Values estimated by a neural network for possibly hypothetical materials (not first-principles results)

Within ML-DFT (r2SCAN), Sc2Cu3Ga [R-3m] is found to have a reflectance (λ = 650 nm) of 61.0 %.
Os5 Rh1 V2 [I4/mmm] was studied in ML-DFT (r2SCAN), where its reflectance (λ = 650 nm) equals 64.0 %.
Within ML-DFT (r2SCAN), Cu1 Ru2 [P4/nmm] is found to have a reflectance (λ = 650 nm) of 70.8 %.
Ba1 Ni4 P4 Sc1 [Cm] was studied in ML-DFT (r2SCAN), where its reflectance (λ = 650 nm) equals 46.6 %.
Within ML-DFT (r2SCAN), Ag1 Pd4 Sb3 Sr2 [P-4m2] is found to have a reflectance (λ = 650 nm) of 52.4 %.
Within ML-DFT (r2SCAN), Ca1 Ni2 Si2 Sn1 [Pmm2] is found to have a reflectance (λ = 650 nm) of 52.5 %.
Ca3 In1 Rh2 [R3] was studied in ML-DFT (r2SCAN), where its reflectance (λ = 650 nm) equals 55.0 %.
Within ML-DFT (r2SCAN), La2 Pr1 Rh2 Zr1 [P4/mmm] is found to have a reflectance (λ = 650 nm) of 54.5 %.
Within ML-DFT (r2SCAN), Ag1 Ga1 Sr1 [P-6m2] is found to have a reflectance (λ = 650 nm) of 66.5 %.
Within ML-DFT (r2SCAN), Al3 La2 Ni4 Pt1 [Fmmm] is found to have a reflectance (λ = 650 nm) of 56.4 %.
Ag1 Al1 Zn2 [P1] was studied in ML-DFT (r2SCAN), where its reflectance (λ = 650 nm) equals 75.8 %.
Au2 Fe2 La1 Pd3 Pt7 [Cm] was studied in ML-DFT (r2SCAN), where its reflectance (λ = 650 nm) equals 62.9 %.